Values estimated by a neural network for possibly hypothetical materials:

Ta2P5 (space group #62)
functional: ML-r²SCAN
Poisson's ratio: 0.240

Re2Mo2C3 (space group C2/m)
functional: ML-r²SCAN
Poisson's ratio: 0.243

MgCrO4 (space group I41/a)
functional: ML-r²SCAN
Poisson's ratio: 0.321

Sr2NiAuSb2 (space group #187)
functional: ML-r²SCAN
Poisson's ratio: 0.284

Mn3Al2B2 (space group P2/m)
functional: ML-r²SCAN
Poisson's ratio: 0.172

HfNbB2 (space group #38)
functional: ML-r²SCAN
Poisson's ratio: 0.179

Bi3InNb4O16 (space group #2)
functional: ML-r²SCAN
Poisson's ratio: 0.302

Ca8Ir2Zn (space group #8)
functional: ML-r²SCAN
Poisson's ratio: 0.319

Cu2V3O6 (space group #2)
functional: ML-r2SCAN+U
Poisson's ratio: 0.353

Pd6PtAg (space group #225)
functional: ML-r²SCAN
Poisson's ratio: 0.361

ErTa (space group #63)
functional: ML-r²SCAN
Poisson's ratio: 0.307

Nb3Al2N (space group P21)
functional: ML-r²SCAN
Poisson's ratio: 0.258